La4Pd7As6 (Im-3m)
functional: ML-DFT (r2SCAN)
optical absorption per unit volume of a small spherical particle in water between 400 and 700 nm: 16.3 μm²/μm³

Mn2Rh2Ni2TiFe (P-4m2)
functional: ML-DFT (r2SCAN)
optical absorption per unit volume of a small spherical particle in water between 400 and 700 nm: 10.7 μm²/μm³

Sc3NbSn2C2 (P3m1)
functional: ML-DFT (r2SCAN)
optical absorption per unit volume of a small spherical particle in water between 400 and 700 nm: 16.0 μm²/μm³

Ti2AlNi2Pt5 (P4mm)
functional: ML-DFT (r2SCAN)
optical absorption per unit volume of a small spherical particle in water between 400 and 700 nm: 8.87 μm²/μm³

Cu5ScGa2 (P4/mmm)
functional: ML-DFT (r2SCAN)
optical absorption per unit volume of a small spherical particle in water between 400 and 700 nm: 17.3 μm²/μm³

La3InIr2Rh4Au (P-4)
functional: ML-DFT (r2SCAN)
optical absorption per unit volume of a small spherical particle in water between 400 and 700 nm: 13.8 μm²/μm³

BaPt3Si (P4/nmm)
functional: ML-DFT (r2SCAN)
optical absorption per unit volume of a small spherical particle in water between 400 and 700 nm: 16.6 μm²/μm³

Au2InZn3 (Ibam)
functional: ML-DFT (r2SCAN)
optical absorption per unit volume of a small spherical particle in water between 400 and 700 nm: 12.0 μm²/μm³

BaRh4Ge6 (I-42m)
functional: ML-DFT (r2SCAN)
optical absorption per unit volume of a small spherical particle in water between 400 and 700 nm: 10.0 μm²/μm³

Nb2RhSi2 (Immm)
functional: ML-DFT (r2SCAN)
optical absorption per unit volume of a small spherical particle in water between 400 and 700 nm: 12.3 μm²/μm³

UMg4Ag4 (P42/nmc)
functional: ML-DFT (r2SCAN)
optical absorption per unit volume of a small spherical particle in water between 400 and 700 nm: 17.3 μm²/μm³

Ti5Rh3 (P4/mmm)
functional: ML-DFT (r2SCAN)
optical absorption per unit volume of a small spherical particle in water between 400 and 700 nm: 13.0 μm²/μm³